## ordered TaFe2Ge0.25Si0.75 in R-3m, no. 166
ML-DFT-r2SCAN results
hole effective mass mp*: 0.97 m0

## BeGa2S4 in Fd-3m, no. 227
ML-HSE06 with spin-orbit coupling where it matters, averaged at 300 K, over all directions results
average hole effective mass (HSE06): 0.81 m0

## K3NdO8P2 in P2_1/m, no. 11
ML-DFT-r2SCAN results
hole effective mass mp*: 11.4 m0

## Al2RaSe4 in P4/nbm, no. 125
ML-HSE06 with spin-orbit coupling where it matters, averaged at 300 K, over all directions results
average hole effective mass (HSE06): 1.11 m0

## C14H10N6S4Zn in Cc, no. 9
ML-r²SCAN+rVV10 results
hole effective mass mp*: 10.7 m0

## TlGa2PSeO8 in P1
ML-DFT-r2SCAN results
hole effective mass mp*: 8.3 m0

## InMn2Te4Tl in Cc, no. 9
ML-r²SCAN+rVV10 results
hole effective mass mp*: 1.30 m0

## Na2Y2NbP7O24 in C2/c
ML-DFT-r2SCAN results
hole effective mass mp*: 12.5 m0

## Bi2O(SO4)2 in P-1
ML-DFT-r2SCAN results
hole effective mass mp*: 4.4 m0

## C8H14CaCl2N6O4 in P-1, no. 2
ML-r²SCAN+rVV10 results
hole effective mass mp*: 12.1 m0

## BrLaO3Zn2 in R-3c, no. 167
ML-DFT-r2SCAN results
hole effective mass mp*: 1.96 m0

## K3Sc3Se8Zr in R-3m, no. 166
ML-r²SCAN, averaged at 300 K, over all directions results
avg. mh*: 0.55 m0

## O6Sb3Sc in P2_1, no. 4
ML-r²SCAN+rVV10 results
hole effective mass mp*: 2.22 m0

## Cl8NbOP in Pnma, no. 62
ML-r²SCAN+rVV10 results
hole effective mass mp*: 8.6 m0

## Tl4InCl5 in I4
ML-r²SCAN+rVV10 results
hole effective mass mp*: 0.77 m0

## Li5ReO6 in C2/m
ML-DFT-r2SCAN results
hole effective mass mp*: 2.87 m0

## Ga4Mn4S9 in Pnma, no. 62
ML-DFT-r2SCAN results
hole effective mass mp*: 2.81 m0

## Zn2AsI in Pna21
ML-r²SCAN+rVV10 results
hole effective mass mp*: 0.71 m0

## Na2O6SnTe in P2_12_12_1, no. 19
ML-DFT-r2SCAN results
hole effective mass mp*: 13.1 m0

## CaSe3Sr2 in Fddd, no. 70
ML-r²SCAN+rVV10 results
hole effective mass mp*: 0.83 m0

## HgLi4P2 in Cc, no. 9
ML-r²SCAN+rVV10 results
hole effective mass mp*: 0.53 m0

## O6Rb3ScY2 in C2/m, no. 12
ML-DFT-r2SCAN results
hole effective mass mp*: 2.59 m0

## V2Fe3CuW2O16 in Pm
ML-r²SCAN+U results
hole effective mass mp*: 11.8 m0

## CsHfNaO3 in Cmcm, no. 63
ML-DFT-r2SCAN results
hole effective mass mp*: 2.84 m0